Estimated by a model fitted to DFT

We ran ML-predicted r2SCAN on the +2 state of diffusing Cd interstitials in ZrO2 (monoclinic) and found that its activation energy for migration is 2.38 eV. We ran surrogate HSE06 on titanium on the aluminum site beside a tellurium atom occupying an arsenic site in zinc-blende AlAs and found that its binding energy (positive if they attract) (Te_As(+1) + Ti_Al(0) → Te_As–Ti_Al(+1)) is 0.27 eV. We ran ML-predicted HSE06 on the nearest-neighbour configuration of one La atom in place of a host Zr atom and a vacancy left by a missing Zr atom in HfZrO4 (space group Pc) (an ordered alloy) and found that its binding energy (positive if they attract) (between neutral defects) is 1.23 eV. When As in place of one O atom next to a H_i interstitial in bixbyite In2O3 (space group Ia-3) is calculated with surrogate HSE06 (remark: shallow levels aren't counted), the thermodynamic +2/0 level above the valence band is 1.57 eV. We ran ML-estimated HSE06 on the nearest-neighbour configuration of S substituting for O and W at a site normally held by Sc in bixbyite Sc2O3 and found that its complex binding energy for total charge -2 is 1.28 eV. When a complex of Ca replacing a Sn atom and interstitial Be in rutile SnO2 is calculated with estimated HSE06, the binding energy (positive if they attract) (Ca_Sn(-2) + Be_i(+2) → Ca_Sn–Be_i(0)) is 2.5 eV. We ran ML-predicted HSE06 on the interstitial Co atom in the +3 charge state in litharge-type SnO and found that its migration energy is 1.01 eV. When an interstitial N atom and substitutional Ca on the Ga site side by side in wurtzite GaN is calculated with surrogate HSE06, the defect-pair binding energy for Ca_Ga(0) + N_i(+2) → Ca_Ga–N_i(+2) is 1.92 eV. When the F interstitial carrying total charge -1 in SrTiO3 (space group I4/mcm) (tetragonal) is calculated with surrogate r2SCAN, the long-range migration barrier is 1.11 eV. When Co_int in the 0 charge state in YF3 (orthorhombic) is calculated with ML-HSE06, the migration barrier is 0.61 eV. We ran ML-r2SCAN on diffusing Hf interstitials in the +2 charge state in ZrSiO4 (space group I41/amd) (zircon-type) and found that its migration barrier is 0.52 eV. When F substituting for O and Na at a site normally held by Ge on neighbouring sites in alpha-quartz GeO2 is calculated with estimated HSE06, the E_B (neutral) is 5.66 eV.